# A fitted model's guesses for possibly hypothetical materials

- Li13Ti14Nb6O47 (P3m1), (11-21) surface: ML-r²SCAN E_surf 1.12 J m⁻²
- bilayer Cr3Te4: ML-r2SCAN+rVV10 (remark: this method failed a lab check) work of separation W_sep 0.390 J m⁻²
- Ra2SnWO6 (R-3), (0001) facet: ML-r²SCAN valence band maximum below the vacuum level 3.87 eV
- amorphous Hf0.7Sn0.3O2 on GaN: ML-r2SCAN with hybrid band edges (remark: a learned potential made the glass; this method failed a lab check) conduction band offset (insulator relative to the semiconductor) 0.61 eV
- Sm3Mn13Cu12O42 (Pmna): ML-HSE06 (remark: 4f levels left out) estimated band gap 1.38 eV
- Hg0.0625Cd0.5Mg0.4375S0.125Se0.75Te0.125/In0.1875Ga0.8125As0.4375Sb0.5625 (substrate: GaAs0.5625Sb0.4375(001)): ML-HSE06 + SOC (remark: this method failed a lab check) Ec(second layer) - Ec(first layer) 0.10 eV
- NaAlCr4Te8 (F-43m): ML-r2SCAN+rVV10 (remark: without LO-TO splitting) highest phonon wavenumber at q = 0 (without LO–TO splitting) 293 cm⁻¹
- Sr2Ca2Sb2O (Pbam): ML-r2SCAN and r2SCAN+rVV10 low-frequency dielectric constant 16.7